Estimated by a model fitted to DFT

surrogate r²SCAN+rVV10 predicts that cubic GeTe(110) on AlWO4(20-1) has a work of separation of 0.6 J m-2.
surrogate r²SCAN+rVV10 predicts that Sn(100) on BeSe(110) (remark: this method failed a lab check: work of separation) has a work of separation of 0.3 J m-2.
surrogate r²SCAN+rVV10 predicts that ThN(100) on KBr(100) (remark: this method failed a lab check: work of separation) has a work of separation of 0.3 J m-2.
surrogate r²SCAN+rVV10 gives Pm-3m ErMg(111) on I4/mcm TiSb2(112) a work of separation of 2.6 J m-2.